Estimated by a model fitted to DFT

{"formula": "NiAl(110) on ZrO2-ended BaZrO3(001) (cubic perovskite structure)", "xc": "ML-predicted r2SCAN+rVV10", "remark": "this method failed a lab check: a work of adhesion's change between two substrates", "work of separation (WoS) [J/m2]": 1.26}
{"formula": "trigonal dititanium oxide (10-10)/fcc copper (110) interface", "xc": "ML-predicted r2SCAN+rVV10", "work of interfacial separation [J/m2]": 3.97}
{"formula": "NaCl-type indium monotelluride (111)/orthorhombic barium iodide (001) interface", "xc": "ML-predicted r2SCAN+rVV10", "remark": "this method failed a lab check: work of separation", "work of interfacial separation [J/m2]": 0.32}
{"formula": "rhombohedral trinickel diselenide (10-11)/cubic strontium telluride (100) interface", "xc": "ML-predicted r2SCAN+rVV10", "remark": "this method failed a lab check: work of separation", "work of interfacial separation [J/m2]": 0.49}
{"formula": "orthorhombic Zr₂Se (010)/hexagonal ruthenium (0001) interface", "xc": "ML-predicted r2SCAN+rVV10", "work of interfacial separation [J/m2]": 3.83}
{"formula": "P-4m2 AlInAs2(100) [zincblende (110)] on P21/c As2Se3(010)", "xc": "ML-predicted r2SCAN+rVV10", "work of interfacial separation [J/m2]": 0.46}
{"formula": "P4/mmm CoPt(001) on I41/a BaWO4(001)", "xc": "ML-predicted r2SCAN+rVV10", "remark": "this method failed a lab check: work of separation", "work of interfacial separation [J/m2]": 0.96}
{"formula": "orthorhombic titanium digermanide (111)/orthorhombic Nb₃B₄ (101) interface", "xc": "ML-predicted r2SCAN+rVV10", "work of interfacial separation [J/m2]": 3.14}
{"formula": "I-43m Pd16S7(110) on P63/mcm Ti5Si3(10-10)", "xc": "ML-predicted r2SCAN+rVV10", "work of interfacial separation [J/m2]": 4.51}
{"formula": "cubic Co₂MnSi (110)/tetragonal Cr₅B₃ (001) interface", "xc": "ML-predicted r2SCAN+rVV10", "work of interfacial separation [J/m2]": 5.18}
{"formula": "cubic indium phosphide (111)B/α-BaCu₂Se₂ (101) interface", "xc": "ML-predicted r2SCAN+rVV10", "work of interfacial separation [J/m2]": 1.05}
{"formula": "tantalum (110) on top of titanium monoboride (210)", "xc": "ML-predicted r2SCAN+rVV10", "remark": "this method has passed no lab check, and failed one on pairs that react", "work of separation (WoS) [J/m2]": 4.68}
{"formula": "I41/a BaMoO4(112) on C2/c LaNbO4(010)", "xc": "ML-predicted r2SCAN+rVV10", "work of interfacial separation [J/m2]": 0.98}
{"formula": "orthorhombic zinc orthostannate (100) [spinel (110)]/orthorhombic sodium tetrafluoroaluminate (010) interface", "xc": "ML-predicted r2SCAN+rVV10", "work of interfacial separation [J/m2]": 0.68}
{"formula": "body-centered cubic sodium (110)/monoclinic lanthanum disilicate (001) interface", "xc": "ML-predicted r2SCAN+rVV10", "remark": "this method failed a lab check: work of separation", "work of interfacial separation [J/m2]": 0.9}
{"formula": "L12 TmIn₃ (100)/hexagonal praseodymium bromide (11-20) interface", "xc": "ML-predicted r2SCAN+rVV10", "remark": "this method failed a lab check: work of separation", "work of interfacial separation [J/m2]": 0.57}
{"formula": "rhodium (111) on top of tantalum pentoxide (111)", "xc": "ML-predicted r2SCAN+rVV10", "remark": "this method failed a lab check: a work of adhesion's change between two substrates", "work of separation (WoS) [J/m2]": 1.34}
{"formula": "delafossite PtCoO₂ (0001)/hexagonal niobium diboride (0001) interface", "xc": "ML-predicted r2SCAN+rVV10", "work of interfacial separation [J/m2]": 7.21}
{"formula": "Pmn21 Cu2CdGeS4(010) on P6/mmm Li3N(11-20)", "xc": "ML-predicted r2SCAN+rVV10", "work of interfacial separation [J/m2]": 1.57}
{"formula": "rhombohedral aluminum fluoride (10-14)/trigonal gallium arsenate (01-12) interface", "xc": "ML-predicted r2SCAN+rVV10", "work of interfacial separation [J/m2]": 1.31}
{"formula": "3C-Ag (111)/tetragonal dimolybdenum nitride (001) interface", "xc": "ML-predicted r2SCAN+rVV10", "work of interfacial separation [J/m2]": 2.25}
{"formula": "Im-3m W(110) on P63/mmc MoSe2(0001)", "xc": "ML-predicted r2SCAN+rVV10", "remark": "this method failed a lab check: work of separation", "work of interfacial separation [J/m2]": 1.17}
{"formula": "cobalt (0001) on top of barium fluoride (110)", "xc": "ML-predicted r2SCAN+rVV10", "remark": "this method failed a lab check: a work of adhesion's change between two substrates", "work of separation (WoS) [J/m2]": 0.44}
{"formula": "I41md NbP(101) on P42/mnm MgF2(110)", "xc": "ML-predicted r2SCAN+rVV10", "remark": "this method failed a lab check: work of separation", "work of interfacial separation [J/m2]": 0.45}
{"formula": "Fm-3m Th(100) on Fd-3m C(110)", "xc": "ML-predicted r2SCAN+rVV10", "remark": "this method failed a lab check: work of separation", "work of interfacial separation [J/m2]": 4.71}
{"formula": "strontium (001) on top of Hf-terminated hafnium diboride (0001)", "xc": "ML-predicted r2SCAN+rVV10", "remark": "this method has passed no lab check, and failed one on pairs that react", "work of separation (WoS) [J/m2]": 1.67}
{"formula": "trigonal bismuth phosphate (10-10)/zircon terbium vanadate (100) interface", "xc": "ML-predicted r2SCAN+rVV10", "work of interfacial separation [J/m2]": 0.98}
{"formula": "cubic rubidium selenide (111)/palmierite-type barium orthovanadate (0001) interface", "xc": "ML-predicted r2SCAN+rVV10", "work of interfacial separation [J/m2]": 0.79}
{"formula": "cubic YIr₂ (100)/hexagonal close-packed osmium (0001) interface", "xc": "ML-predicted r2SCAN+rVV10", "work of interfacial separation [J/m2]": 4.39}
{"formula": "tetragonal nickel fluoride (101)/grossite calcium dialuminate (100) interface", "xc": "ML-predicted r2SCAN+rVV10", "work of interfacial separation [J/m2]": 1.15}
{"formula": "monoclinic CuAl (001)/B1 neodymium monotelluride (100) interface", "xc": "ML-predicted r2SCAN+rVV10", "work of interfacial separation [J/m2]": 1.63}
{"formula": "cubic cesium chloride (100)/cubic gallium arsenide (110) interface", "xc": "ML-predicted r2SCAN+rVV10", "work of interfacial separation [J/m2]": 0.52}